These calculated values have been blurred a little, so none is exact

| Crystal | Symmetry | System | Theory | Result |
|---|---|---|---|---|
| 4H-SiC | - | P_C-O_i complex | approximate HSE06 | binding energy with pair and constituents neutral 0.09 eV |
| orthorhombic Si2N2O | - | C_N-V_O pair | approximate HSE06 | fixed-charge binding energy (q = +2) 0.18 eV |
| Si3N4 | P63/m | Ca on interstitial sites carrying total charge +2, β-phase | approximate r2SCAN | kinetic barrier to long-range diffusion (along [0 0 1]) 0.48 eV |
| wurtzite GaN | - | B substituting for Ga | approximate HSE06 | position of the +1/0 level above the VBM 0.44 eV |